Neural-network predictions for possibly hypothetical materials (not calculations)

Q: What does ML-r²SCAN+rVV10 shifted to the HSE06 gap give for C₁₆H₁₄Rb₂N₆O₅ [C2, No. 5]?
A: The estimated excess of the optical onset over the energy gap is 0.05 eV.

Task: estimate the ML-r²SCAN shifted to the HSE06 gap result for La2AlWN5 [P312].
Answer: estimated excess of the optical onset over the energy gap 0.43 eV

Task: estimate the ML-r²SCAN+U shifted to the HSE06 gap result for Cs₃Y₆Ni₄Rh₂F₂₉ [P2₁, No. 4].
Answer: estimated excess of the optical onset over the energy gap 0.07 eV

Q: What does ML-r²SCAN shifted to the HSE06 gap give for KIn(CO₃)₂ [R3̄, No. 148]?
A: The estimated excess of the optical onset over the energy gap is 0.74 eV.

Task: estimate the ML-r²SCAN shifted to the HSE06 gap result for K2Ca4Si8O21 [P-1].
Answer: estimated excess of the optical onset over the energy gap 0.61 eV

Q: What does ML-r²SCAN shifted to the HSE06 gap give for SrLuH₅ [C222₁, No. 20]?
A: The estimated excess of the optical onset over the energy gap is 1.08 eV.

Q: What does ML-r²SCAN+rVV10 shifted to the HSE06 gap give for Bi₂Ni₂S₅ [Cmc2₁, No. 36]?
A: The estimated excess of the optical onset over the energy gap is 0.22 eV.

Task: estimate the ML-r²SCAN+U shifted to the HSE06 gap result for NaTlFe(PO₄)F [Pnma, No. 62].
Answer: estimated excess of the optical onset over the energy gap 0.37 eV

Task: estimate the ML-r²SCAN+U+rVV10 shifted to the HSE06 gap result for Al₂TiBr₈ [Pnnm, No. 58].
Answer: estimated excess of the optical onset over the energy gap 0.91 eV

Q: What does ML-r²SCAN shifted to the HSE06 gap give for LiNd2OsO6 [P21/c] (remark: 4f levels left out)?
A: The estimated excess of the optical onset over the energy gap is 0.17 eV.

Q: What does ML-r²SCAN+U shifted to the HSE06 gap give for Rb2VInWF9 [P-31c]?
A: The estimated excess of the optical onset over the energy gap is 0.48 eV.

Q: What does ML-r²SCAN shifted to the HSE06 gap give for CaLa₂Ta₂N₆ [I4/mmm, No. 139]?
A: The estimated excess of the optical onset over the energy gap is 0.65 eV.